Estimated by a model fitted to DFT

crystal  functional  work of separation [J/m^2]
P6/mmm LaGa2(10-11) on Cmcm ZrSi2(021)  ML-r2SCAN+rVV10  2.01
CaPtO₃ (010) [Cmcm]/ZrO₂ (111) [Fm3̄m] junction  ML-r2SCAN+rVV10  1.35
Ti (0001) [P6₃/mmc]/YGe (010) [Cmcm] junction  ML-r2SCAN+rVV10  3.19
Sb₂S₃ (100) [Pnma]/NaYS₂ (101̄4) [R3̄m] junction  ML-r2SCAN+rVV10  0.31